Estimated by a model fitted to DFT

{"compound": "TaS₂ (0001) on a Pa (110) substrate", "method": "ML-estimated r2SCAN+rVV10", "work of separation [J/m²]": 2.9}
{"compound": "CuAu (101)/C49-type ZrSi₂ (001)", "method": "ML-estimated r2SCAN+rVV10", "remark": "this method has passed no lab check, and failed one on pairs that react", "work of separation [J/m²]": 2.6}
{"compound": "P-62m TaN(11-20) on I4/mmm SnF4(001)", "method": "ML-estimated r2SCAN+rVV10", "remark": "this method failed a lab check: work of separation", "work of separation [J/m²]": 0.3}
{"compound": "I4/mmm NbGa3(101) on F-43m GaSb(110)", "method": "ML-estimated r2SCAN+rVV10", "remark": "this method failed a lab check: work of separation", "work of separation [J/m²]": 1.6}
{"compound": "W₂C (010) on an Ir (111) substrate", "method": "ML-estimated r2SCAN+rVV10", "work of separation [J/m²]": 5.7}
{"compound": "YCu₅ (0001) on a BaMoO₃ (111) substrate", "method": "ML-estimated r2SCAN+rVV10", "work of separation [J/m²]": 2.5}
{"compound": "HfW₂ (111) on an α-W (111) substrate", "method": "ML-estimated r2SCAN+rVV10", "work of separation [J/m²]": 5.8}
{"compound": "YPt₂ (100) on a HgIn (10-14) substrate", "method": "ML-estimated r2SCAN+rVV10", "work of separation [J/m²]": 2.3}
{"compound": "NiMnSb (100) on a Ti₃SiC₂ (0001) substrate", "method": "ML-estimated r2SCAN+rVV10", "work of separation [J/m²]": 3.8}
{"compound": "Ti₅Se₄ (100) on a Rb₂ZnCl₄ (001) substrate", "method": "ML-estimated r2SCAN+rVV10", "remark": "this method failed a lab check: work of separation", "work of separation [J/m²]": 0.5}
{"compound": "ErAs (100) on an InGaO₃ (11-20) substrate", "method": "ML-estimated r2SCAN+rVV10", "remark": "this method failed a lab check: work of separation", "work of separation [J/m²]": 2}
{"compound": "InTe (100) on a TiC (100) substrate", "method": "ML-estimated r2SCAN+rVV10", "work of separation [J/m²]": 0.7}